Estimates for ideal, clean interfaces

| formula | method | remark | work of separation [J/m²] |
|---|---|---|---|
| I4/mmm TiAl₃(112) on top of R3̄m Bi(011̄2) | estimated r²SCAN+rVV10 | - | 1.5 |
| Pm3̄m TmTl(111) on top of P4₁2₁2 Ti₅Si₄(100) | estimated r²SCAN+rVV10 | - | 2.6 |
| P63/mmc Ti2GaN(10-10) on P42/mnm ZnF2(110) | estimated r²SCAN+rVV10 | this method failed a lab check: work of separation | 1.3 |
| Pnma ZrPtGe(001) on top of P6₃/mmc Ti(0001) | estimated r²SCAN+rVV10 | - | 4.4 |
| Pm3̄m BaMoO₃(111) on top of C2/m Pt₃Si(111̄) | estimated r²SCAN+rVV10 | - | 3.8 |
| Fdd2 Ag₂O₃(110) on top of P3̄m1 MgI₂(0001) | estimated r²SCAN+rVV10 | - | 0.4 |
| P4/mmm TiAlN₂(001) [rock salt (100)] on top of P3̄m1 Ge₂As₂Te₅(0001) | estimated r²SCAN+rVV10 | this method failed a lab check: work of separation | 1.1 |
| P4̄2₁m BaS₃(100) on top of R3̄m RbLuSe₂(0001) | estimated r²SCAN+rVV10 | - | 0.5 |